To the reader: each result here is what a machine-learned model estimates the named functional would give, not a calculation or measurement. Some random noise has been added.

System: Co on Si's site next to N on Si's site in diamond cubic Si (Fd-3m); functional: ML-HSE06 hybrid DFT; binding energy for neutral pair from neutral constituents (energy released on pairing): 2.5 eV.
For the trapping energy (energy released when the neutral cluster binds one more neutral interstitial) of a cluster of four P substituted next to a vacancy in diamond cubic Si (Fd-3m) with an interstitial vanadium atom attached, ML-HSE06 hybrid DFT yields 2.17 eV.
The ML-HSE06 hybrid DFT number for the attachment energy (one extra neutral interstitial joining a neutral cluster, positive if bound) of one Nb atom in an interstitial position trapped by a vacancy whose nearest neighbours include one Al in elemental silicon-I is 2.5 eV.
Question: For the complex formed when one S atom in an interstitial position joins a monovacancy with two Al substituted in its first shell in diamond-cubic Ge (Fd-3m), what is the neutral-interstitial binding energy in ML-HSE06 hybrid DFT? Answer: 4.7 eV.
Turning to the Sc-Cr pair (Sc_Ge–Cr_Ge) in zinc-blende Si0.5Ge0.5 (ordered alloy), the ML-HSE06 hybrid DFT binding energy Eb (energy cost of separating the pair) for neutral defects amounts to 0.8 eV.
Note that the ML-HSE06 hybrid DFT binding energy (positive means attraction) for neutral defects for an interstitial zinc atom adjacent to the silicon vacancy in zincblende Si0.5Ge0.5 (F-43m, ordered arrangement of the alloy atoms) is about 4.24 eV.
Question: For the scandium–manganese complex (Sc_i–Mn_i) in Si, what is the binding energy (neutral pair from neutral constituents, energy cost of separating the pair) in ML-HSE06 hybrid DFT? Answer: about 1.4 eV.
As for the AlSi3V cluster in diamond-cubic Ge (Fd-3m), the total binding energy (energy released on assembling the neutral cluster from isolated neutral defects) with ML-HSE06 hybrid DFT comes out at 0.73 eV.
Going by ML-HSE06 hybrid DFT, the binding energy of the added interstitial for a single Ti interstitial bound to a vacancy whose nearest neighbours include four Te in Si (remark: all defects neutral) should be 0.1 eV.
In this work, the interstitial detachment energy (cost of moving the added interstitial far from the cluster, all species neutral) for the Mg3V cluster in diamond cubic Si (Fd-3m, no. 227) with the W interstitial attached at the ML-HSE06 hybrid DFT level is 2.15 eV.
At the ML-HSE06 hybrid DFT level, the E_bind (energy released on pairing) for neutral defects for a defect pair of interstitial W and interstitial H in diamond cubic Si (No. 227) is 1.2 eV.
For the binding energy of the complex (> 0 is attractive) for neutral defects for C on Ge's site next to Se on Ge's site in zinc-blende SiGe (F-43m, an ordered alloy), the ML-HSE06 hybrid DFT value is 0.31 eV.
